rhombohedral Rb2Nb2Tl5SbO10 in #160
functional: ML-r2SCAN
remark: without LO-TO splitting
highest phonon wavenumber at q = 0 (without LO–TO splitting): 854 1/cm

melt-quenched amorphous 84Y2O3–16Nb2O5 (mol%)
functional: ML-r2SCAN with HSE06's shift
remark: a learned potential made the glass; this method failed a lab check
predicted Tauc gap: 4.59 eV

melt-quenched amorphous Si19As6Se75
functional: ML-r2SCAN with HSE06's shift
remark: a learned potential made the glass; this method failed a lab check
predicted Tauc gap: 1.86 eV

monolayer GaSe on Ca2N
functional: ML-r2SCAN+rVV10
unrelaxed work of separation W_sep: 1.47 J/m²

tetragonal Zr6MgC in #123
functional: ML-r2SCAN
B0: 98 GPa

monoclinic Na8TiP4 in #6, Ti_Na + Na_Ti antisite pair, charge: 0
functional: ML-r2SCAN+rVV10
swap energy ΔE_swap for two nearby atoms: 1.71 eV

Sn3GeS8 in Immm, Ge vacancy
functional: ML-r2SCAN with HSE06 band edges
remark: further charges may be stable
E(1+/0) - E_VBM: 0.79 eV

orthorhombic AgGaSe2 (silver gallium selenide) in #26, (010) surface
functional: ML-r2SCAN
valence band maximum below the vacuum level: 5.28 eV

orthorhombic Mg2V2Fe3Cu2Ir3Pd12(010) slab in #47
functional: ML-r2SCAN
γ_surf: 1.75 J/m²

monoclinic Na2PbIn2O6 in #12
functional: ML-HSE06 with spin-orbit coupling
predicted energy gap: 2.95 eV

tetragonal Sr3ScP3 in #86, temperature: 300
functional: ML-r2SCAN+rVV10
directionally averaged lattice thermal conductivity κl at 300 K for a monoisotopic composition (Peierls–Boltzmann equation, r2SCAN): 2.21 W/(m·K)

MgAsSi3 homobilayer
functional: ML-r2SCAN+rVV10
remark: this method failed a lab check
work of separation W_sep: 0.316 J/m²